About these data: all values are estimated by a machine-learned model of the named method and are neither calculated nor measured. Some random noise has been added.

For the binding energy (positive if they attract) (between neutral defects) of a sulfur-for-oxygen substitution complexed with a beryllium-for-lanthanum substitution in hexagonal lanthanum oxide (P$\bar{3}$m1), ML-estimated HSE06 hybrid DFT yields 0.8 eV.
Going by ML-estimated r2SCAN meta-GGA, the best-site segregation energy (interface minus semiconductor interior) for Te on the Si sublattice sitting between the Mo3Ge (A15) film and the Si(110) surface (remark: an idealized interface) should be about -2.01 eV.
For the interfacial work of separation (both surfaces relaxed, impurity retained by the one that binds it more strongly) for Sc-ended ScB2(0001) coated with Bi(0001), with a sheet density of 1.3e15 N atoms per cm² at the boundary (remark: not checked against measurements), the ML-estimated r2SCAN meta-GGA value is 0.3 J/m2.
If you need the pair binding energy for neutral pair from neutral constituents (positive means attraction) for a nearest-neighbor Ti_C–Fᵢ pair in cubic diamond (C), ML-estimated HSE06 hybrid DFT gives 4.2 eV.
The ML-estimated HSE06 hybrid DFT number for the E_bind (neutral pair from neutral constituents, energy cost of separating the pair) of As on Ge's site next to La on Ge's site in diamond-cubic Ge (Fd-3m) is about 1.7 eV.
With ML-estimated HSE06 hybrid DFT, the trap binding energy (last interstitial only, all species neutral, positive if trapped) for the complex formed when one Ni atom in an interstitial position joins the dopant-decorated vacancy N3V in Si is about 1.52 eV.
The ML-estimated HSE06 hybrid DFT value of the association energy (neutral pair from neutral constituents, positive = bound) for a complex of a hafnium dopant on a tungsten site and a chlorine dopant on a sulfur site in tungstenite (WS₂) (P6₃/mmc, no. 194) is 1.7 eV.
In the case of Se on a host lattice site at the plane of contact between AuCu and Si(001) (remark: an idealized interface), the segregation energy (final minus initial energy as the dopant leaves the semiconductor interior for the best interface site) from ML-estimated r2SCAN meta-GGA is about -1.8 eV.
If you need the interface segregation energy for an extra Zn atom between lattice sites at the interface that Si(111) forms with ZrGe (remark: an idealized interface), ML-estimated r2SCAN meta-GGA gives about -1.9 eV.
Question: For one Fe atom in an interstitial position added to a cluster of two Se substituted next to a vacancy in diamond-cubic germanium (Fd$\bar{3}$m, #227), what is the sequential binding energy (energy with which the preformed neutral cluster holds one further neutral interstitial) in ML-estimated HSE06 hybrid DFT? Answer: about 2.7 eV.
ML-estimated HSE06 hybrid DFT | the Nb_{i}-C_{i} complex in 4H-SiC | binding energy (positive if they attract) (between neutral defects) | 2.8 eV
The entry for the V(110)/Ti5Si3(10-10) junction incorporating a sheet density of 6.6e14 Al atoms per cm² (remark: not checked against measurements) records the ML-estimated r2SCAN meta-GGA relaxed work of adhesion as 2.80 J/m2.
